Surrogate-model predictions

Interstitial Pd diffusion in HfO2 (space group Pca21) (polar orthorhombic, charge 0) was studied in ML-r2SCAN, where its long-range migration barrier equals 1.28 eV.
Within surrogate HSE06, Ti atom at an interstitial site in charge state +3 in zinc-blende ZnS is found to have a migration barrier of 1.5 eV.